Estimated by a model fitted to DFT

The 1NN complex of a single Cu atom replacing Si with substitutional As on the C site in 4H-SiC was studied in estimated HSE06 (remark: shallow levels aren't counted), where its transition level above valence band (+1/0) equals 0.2 eV. Within surrogate HSE06, Mg on Al's site next to interstitial vanadium (V, which isn't a vacancy) in α-Al2O3 (R-3c) (remark: shallow levels aren't counted) is found to have a (0/-) level relative to the valence band maximum of 6.72 eV. The first-neighbour pair formed by the O interstitial and Ba on the Hf sublattice in monoclinic HfO2 was studied in ML-HSE06, where its energy lowering upon pairing, Ba_Hf(-2) + O_i(-2) → Ba_Hf–O_i(-4) equals 0.04 eV. Within ML-predicted HSE06, Sn substituting for Al and an interstitial C atom side by side in wurtzite AlN is found to have a binding energy (positive if they attract) (Sn_Al(+1) + C_i(-1) → Sn_Al–C_i(0)) of 1.13 eV. I on N's site next to Ta on Ga's site in alpha-GaN was studied in surrogate HSE06, where its binding energy when E_F lies at the valence band's top equals -1.59 eV. Within ML-predicted HSE06, Sr on the Zn sublattice with substitutional Re on the Zn site as its nearest neighbour in wurtzite ZnO is found to have a reaction energy gain for Re_Zn(+1) + Sr_Zn(0) → Re_Zn–Sr_Zn(+1) of 0.07 eV. Within surrogate HSE06, C replacing an O atom next to a Se_O substitution in cubic Sc2O3 (Ia-3) is found to have a reaction energy gain for C_O(+2) + Se_O(0) → C_O–Se_O(+2) of 1.43 eV. Within surrogate HSE06, Na at a site normally held by Ga and the O_i defect on neighbouring sites in zinc-blende GaAs is found to have a E_B (neutral) of 0.68 eV. Sc_Ca + V_Ca complex in the -1 charge state in CaF2 (fluorite-type) was studied in ML-predicted r2SCAN, where its migration barrier equals 2.48 eV. Within surrogate HSE06, a complex of the Fe_i defect and a single Li interstitial at nearest-neighbour separation in c-Si is found to have a pair binding energy for a Fermi level at the conduction band's bottom of 0.17 eV.